Estimates, from a fitted model

For each compound: ML-estimated formation enthalpy [eV/atom]; ML-estimated volume per atom [Å³]
AcI₃ (actinium(III) iodide) -1.9 40.7
PaF₄ (protactinium(IV) fluoride) -4.0 14.21
UWO -1.5 15.31
CaPuO₃ -3.5 14.34
TeUO₆ -2.2 14.81
K₂US₄ -1.6 28.3
Np₂V₃Cr₆Ga₃ -0.22 15.32
ZnPuS3 -1.5 21.2